A fitted model's guesses for possibly hypothetical materials

With ML-hybrid DFT (HSE06), we obtain for C10H17AuCuN6O (space group P-1, No. 2) a predicted electronic band gap of 3.74 eV.

With ML-hybrid DFT (HSE06), we obtain for CdZnS2 (space group R3m, No. 160) a predicted electronic band gap of 2.45 eV.

Calculations on LuRuO3 (space group Pnma, No. 62) with ML-G0W0 with spin-orbit coupling yield a predicted electronic band gap of 1.24 eV.

Calculations on Zr15Pb7N14 (space group P-1, No. 2) with ML-hybrid DFT (HSE06) yield a predicted electronic band gap of 0.00 eV.

With ML-hybrid DFT (HSE06), we obtain for Ca8La15CuO32 (space group C2/m, No. 12) a predicted electronic band gap of 2.48 eV.

Calculations on RbCoUSe3 (space group Cmcm, No. 63) with ML-hybrid DFT (HSE06) yield a predicted electronic band gap of 1.33 eV.

Calculations on Sr2InGaTe5 (space group Cmc21, No. 36) with ML-hybrid DFT (HSE06) yield a predicted electronic band gap of 1.15 eV.

With ML-hybrid DFT (HSE06), we obtain for SrTiN2 (space group R3) a predicted electronic band gap of 2.71 eV.

Calculations on H16C20IBrN2 (space group P21/c, No. 14) with ML-hybrid DFT (HSE06) yield a predicted electronic band gap of 3.33 eV.

Calculations on Zr3Si6H8N4 (space group P1) with ML-hybrid DFT (HSE06) yield a predicted electronic band gap of 0.38 eV.

Calculations on Al3SbP2 (space group Cmc21, No. 36) with ML-HSE06 with spin-orbit coupling yield a predicted electronic band gap of 1.94 eV.

Calculations on Mn4ZnGeN2 (space group P-6m2, No. 187) with ML-hybrid DFT (HSE06) yield a predicted electronic band gap of 0.00 eV.